Formula, Symmetry, System, Method, Remark, Result
HfPd3 on diamond(111), -, -, ML-r2SCAN meta-GGA, -, γ_int 4.05 J/m^2
KGaS₂, "P-1, triclinic", "neutral S vacancy defect (VS), S-rich limit", ML-r2SCAN+rVV10, -, defect formation energy 2.58 eV
amorphous Si0.9Lu0.1O1.95 on 4H-SiC, -, -, ML-r2SCAN with hybrid band edges, a learned potential made the glass; this method failed a lab check, electron tunneling barrier 2.64 eV
"glassy Si–Ta–Sc–O (17.5 at.% Si, 11.8 at.% Ta, 2.5 at.% Sc and 68.2 at.% O)", -, -, an ML model of a learned potential, -, density (d) 4.11 g/cc
AgScSeS, "Cm, monoclinic", "neutral Se vacancy defect (VSe), Se-rich limit", ML-r2SCAN+rVV10, -, defect formation energy 2.26 eV
AgAu₄Zn₂Si, "R-3m, rhombohedral", -, ML-r2SCAN meta-GGA, -, estimated band-gap energy 0.00 eV
YSb on top of AlP(001), -, -, ML-r2SCAN meta-GGA, -, γ_int 0.63 J/m^2
amorphous Sb88Al12 oxynitride with 40% N, -, -, an ML model of a learned potential, -, density (d) 5.04 g/cc
(10-11) TbMn₆Ga₆ surface, "P6/mmm, hexagonal", -, ML-r2SCAN meta-GGA, -, workfunction 4.20 eV
AgCuAl₂S₄, "Pc, monoclinic", -, ML-r2SCAN meta-GGA, -, formation enthalpy -0.93 eV/atom
Cs₃Sc₄Ta₅O₂₀, "P6₃/mmc, hexagonal", -, ML-r2SCAN meta-GGA, -, valence-band hole effective mass 5.4 m₀
(1 0 1) CaZr₉P₂RhO₁₃ surface, "C2, monoclinic", -, ML-r2SCAN meta-GGA, -, surface formation energy 1.16 J/m^2